Surrogate-model predictions

{"formula": "SiC", "sg": "F-43m", "case": "Hf(i) [+1], 3C", "xc": "surrogate r2SCAN", "activation energy for migration [eV]": 1.8}
{"formula": "Si2N2O", "sg": "Cmc21", "case": "nearest-neighbor pair of an extra, interstitial nitrogen atom and substitutional lithium on the silicon sublattice", "xc": "estimated HSE06", "reaction energy gain for Li_Si(-3) + N_i(-1) → Li_Si–N_i(-4) [eV]": -1.49}